Rough figures, taken from calculations and perturbed at random

According to approximate r2SCAN, mobile interstitial N in fcc Ir has a kinetic barrier to long-range diffusion (in all three dimensions) of 2.41 eV. According to approximate r2SCAN, the +1 state of interstitial Cr in SnO (tetragonal, unpaired electrons: 3) (remark: If the spin changes on the way, to 5 unpaired electrons, the barrier in r2SCAN could be as low as 1.24 eV; If the spin changes on the way, to 5 unpaired electrons, the barrier in HSE06 could be as low as 1.06 eV) has a migration enthalpy (within the (0 0 1) plane) of 2.23 eV. At the approximate r2SCAN level, Cl in interstitial configuration in charge state -1 in WS2 in P63/mmc (bulk 2H) (remark: r2SCAN's barrier changed by -0.32 eV from the smaller supercell to the larger, so it may not be converged in the cell's size) shows a long-range migration barrier (within the (0 0 1) plane) of 1.28 eV. According to approximate HSE06, La(i) in the +3 charge state in YOF (rhombohedral) (remark: In r2SCAN the search met a form with two or more host atoms on other elements' sites, 3.7 eV under the path's top) has a hopping barrier for long-range diffusion (within the (0 0 1) plane) of 4.15 eV.